Machine-learning estimates, not calculations

[ML-estimated r2SCAN+rVV10] tetragonal Nb21S8(110) deposited on hexagonal ScB2(11-20): interfacial work of separation = 4.35 J m-2
[ML-estimated r2SCAN+rVV10] P4/mmm TiAl(001) on I41/amd Sn(101): interfacial work of separation = 3.38 J m-2
[ML-estimated r2SCAN+rVV10] orthorhombic Hf3AlN(001) deposited on orthorhombic LaYO3(100) (remark: this method failed a lab check: work of separation): interfacial work of separation = 1.96 J m-2
[ML-estimated r2SCAN+rVV10] orthorhombic Cu3Sn(001) deposited on orthorhombic LaInO3(100) (remark: this method failed a lab check: work of separation): interfacial work of separation = 1.22 J m-2
[ML-estimated r2SCAN+rVV10] I4/mcm Ta2Ni(101) on P-6m2 WC(11-20): interfacial work of separation = 5.3 J m-2
[ML-estimated r2SCAN+rVV10] Ba(110)/LaPO4(001) (remark: this method failed a lab check: a work of adhesion's change between two substrates): interfacial work of separation = 0.84 J m-2
[ML-estimated r2SCAN+rVV10] Na(110)/Nb2O5(100) (remark: this method failed a lab check: a work of adhesion's change between two substrates): interfacial work of separation = 1.37 J m-2
[ML-estimated r2SCAN+rVV10] fcc Th(111) deposited on hexagonal Tm(10-11): interfacial work of separation = 2.29 J m-2
[ML-estimated r2SCAN+rVV10] rhombohedral Ti2O3(0001) deposited on cubic YNiBi(110) (remark: this method failed a lab check: work of separation): interfacial work of separation = 1.88 J m-2
[ML-estimated r2SCAN+rVV10] cubic LuMg(100) deposited on rhombohedral RbTbS2(10-14) (remark: this method failed a lab check: work of separation): interfacial work of separation = 1.35 J m-2
[ML-estimated r2SCAN+rVV10] C15 LuIr2(100) deposited on hexagonal BaAg5(11-21): interfacial work of separation = 2.64 J m-2
[ML-estimated r2SCAN+rVV10] rhombohedral RbLuS2(10-14) deposited on cubic Rb2Se(110): interfacial work of separation = 0.36 J m-2